Approximate values: calculated results with some random noise added.

Q: What is the approximate r2SCAN segregation energy at the deepest site for O in Ir at 800 K? A: about -1.45 eV.
Note on the complex formed by a C dopant on an O site and a Hf dopant on an In site in cubic In2O3 (remark: C_O–Hf_In(+2) has rearranged away from the named sites): metastable transition level below conduction band (+3/+2) with approximate HSE06 is 0.9 eV.
For the migration barrier (in all three dimensions) for Zn_i migration in corundum Al2O3 (+2 charge state), the approximate r2SCAN value is 2.3 eV.
The approximate HSE06 binding energy (positive if they attract) (Fermi level at the valence band's top) for the complex formed by a substitutional Be impurity and a H interstitial in diamond (C) is about 2.33 eV.
Estimated segregation energy at the deepest site for a solid solution of bromine in copper at a temperature of 750 K (approximate r2SCAN): about -1.42 eV.
Within approximate r2SCAN, the lowest energy found relative to the nearest pair (charge +1, 5.31 Å apart) for the complex formed by an Al dopant on an Y site and a Hf dopant on an Y site in cubic Y2O3 (Ia-3) comes to 0.18 eV.
[approximate PBE0] The transition level above valence band (-1/-3) for the complex formed by a Mg dopant on a Hf site and an Y dopant on a Hf site in monoclinic ordered Hf0.5Zr0.5O2 (Pc, compositionally ordered alloy) (remark: Mg_Hf–Y_Hf(-3) can rearrange into a lower defect; Mg_Hf–Y_Hf can rearrange into a lower defect) is about 2.4 eV.
